Estimated by a model fitted to DFT

According to surrogate r²SCAN+rVV10, orthorhombic TiGe2(111) on top of monoclinic ZrTe3(001) has a work of separation W_sep of 0.62 J m-2. According to surrogate r²SCAN+rVV10, hexagonal Tc(10-11) on top of MAX-phase Ti2AlN(0001) has a work of separation W_sep of 5.85 J m-2.